Rough figures, taken from calculations and perturbed at random.

According to approximate r2SCAN, the upper-bound migration barrier for 2D percolation within the (1 0 0) plane for P hopping between interstitial positions in Al2O3 (C2/m, monoclinic, θ-phase, charge state +5) (remark: r2SCAN's barrier changed by +0.41 eV from the smaller supercell to the larger, so it may not be converged in the cell's size; In r2SCAN a form with the displaced host atom further from the guest, or the host further rearranged, lies up to 0.6 eV below the lowest compact form) equals about 3.55 eV.
At the approximate r2SCAN+rVV10 level, the work of interfacial separation for an orthorhombic Sb2Se3(100)/cubic Mg2Ge(111) stack is 0.1 J m-2.
The approximate LDA (VASP, on a learned potential's structure) functional places the segregation energy per defect for a W Σ3(112) grain boundary with C at interstitial site 1 (2-fold supercell) at -1.67 eV.
Within the approximate HSE06 approximation, the energy change on moving the impurity from the main interface site to the As site in the first atomic layer of GaAs for Sb_As or Sb_P at the In0.5Ga0.5P/GaAs(001) interface (1.56·10¹⁴ at./cm²) takes the value about 0.03 eV.
With approximate HSE06, the trap depth Ec − Et (+2/0) for a P–O defect pair (PSi–ON) in beta-Si3N4 is about 4.06 eV.
Turning to a C–C defect pair (CO–CO) in α-quartz SiO2 (remark: C_O–C_O(-4) may not be converged), the approximate PBE0 complex binding energy (C_O^-2 + C_O^-2 → (C_O–C_O)^-4, energy released on pairing) amounts to -1.95 eV.
The approximate r2SCAN number for the dopant energy on the Al sublattice deep inside AlAs, relative to the primary interface site of Cd_Al or Cd_Ga at the AlAs/GaAs(001) interface (1.56·10¹⁴ at./cm²) is about 0.12 eV.
System: the 2D heterostructure WSeS/Sb2Te3 (remark: this method failed a lab check: barrier for holes); functional: approximate r2SCAN+rVV10 with HSE06 band edges; valence band offset (Sb2Te3 relative to WSeS): about 0.5 eV.
In approximate HSE06, the complex binding energy (neutral defects, energy released on pairing) associated with an In–As defect pair (InSi–AsSi) in Si-I is 2.34 eV.
